Properties predicted by machine learning for known or invented materials (not simulated directly)

We ran ML-r²SCAN+rVV10 on trigonal PdAuIn₃ [P3] and found that its shear modulus of elasticity is 31 GPa. When orthorhombic La₂Ta₉Ru₅Pt₄ [Pmm2] is calculated with ML-r2SCAN meta-GGA, the shear modulus of elasticity is 67 GPa. We ran ML-DFT (PBEsol) on tetragonal Ca₃YO₄ [I4/mmm] and found that its shear modulus of elasticity is 87 GPa. We ran ML-r2SCAN meta-GGA on tetragonal lanthanum oxyselenide [I4/mmm] and found that its shear modulus of elasticity is 36 GPa. We ran ML-DFT-LDA on Ag5Te4 [I4/m] and found that its shear modulus of elasticity is 13 GPa. When triclinic Sr₃ScB₄As₃P₄ [P-1] is calculated with ML-r²SCAN+rVV10, the shear modulus of elasticity is 35 GPa. When IrCu2 [C2/m] is calculated with ML-r2SCAN meta-GGA, the shear modulus of elasticity is 79 GPa. When Ir3Sn2Ge [P-62m] is calculated with ML-r2SCAN meta-GGA, the shear modulus of elasticity is 76 GPa.